Surrogate-model predictions

[surrogate r²SCAN+rVV10] Fm-3m Al(110) on P4132 Mo3Al2C(110): work of interfacial separation = 3.45 J/m2
[surrogate r²SCAN+rVV10] Os (0001)–Al-ended Ta2AlC (0001) interface (remark: this method has passed no lab check, and failed one on pairs that react): work of separation (WoS) = 4.55 J/m2